Estimated by a model fitted to DFT

Compound & Space group & System & Method & Remark & Result \\
\hline
alpha-Al2O3 & R-3c & Cl on the O sublattice paired with a single Co interstitial at nearest-neighbour distance & ML-estimated HSE06 & shallow levels aren't counted & +4/+3 charge-state transition energy above the VBM 0.63 eV \\
wurtzite AlN & P63mc & 1NN complex of the Zr_Al substitutional defect with Cl at a site normally held by N & ML-HSE06 & shallow levels aren't counted & (+2/+1) level measured from the valence band maximum 3.7 eV \\
wurtzite GaN & - & Si_Ga-Fe_i complex & estimated HSE06 & shallow levels aren't counted & ε(+3/+2) referenced to the valence band edge 0.35 eV \\
Si-I & - & single Cu interstitial adjacent to N at an interstitial site & ML-HSE06 & shallow levels aren't counted & location of ε(+1/0) above the valence band edge 0.14 eV \\
Hf0.5Zr0.5O2 in hafnia's polar orthorhombic form, with Hf and Zr in alternate (001) planes & - & Sr_Hf-W_Hf pair & ML-HSE06 & shallow levels aren't counted & transition level above valence band (0/-1) 3.45 eV \\
monoclinic HfO2 & - & manganese on the hafnium site paired with an extra, interstitial sodium atom & estimated HSE06 & shallow levels aren't counted & -1/-2 level relative to the VBM 4.64 eV \\
low quartz (SiO2) & - & single As atom replacing O paired with Cu substituting for Si at nearest-neighbour distance & ML-HSE06 & shallow levels aren't counted & ε(-1/-2) − E_V 5.32 eV \\
monoclinic ZrO2 & P21/c & W_Zr-Y_Zr complex & estimated HSE06 & shallow levels aren't counted & ε(+1/0) − E_V 3.16 eV \\
hexagonal La2O3 & - & N substituting for O beside a Li_La substitution & ML-predicted HSE06 & shallow levels aren't counted & ε(+1/0) above the valence band maximum 2.3 eV \\
4H-SiC & - & P_Si-V_Si complex & ML-estimated HSE06 & shallow levels aren't counted & -1/-2 thermodynamic level (from VBM) 2.32 eV \\
beta-Ga2O3 & C2/m & extra N atom between lattice sites immediately neighbouring an interstitial H atom & surrogate HSE06 & shallow levels aren't counted & (+3/+2) level measured from the valence band maximum 0.88 eV \\
cubic Y2O3 & Ia-3 & Sc on the Y site paired with Zn on the Y site & surrogate HSE06 & shallow levels aren't counted & ε(+1/0) referenced to the valence band edge 0.93 eV \\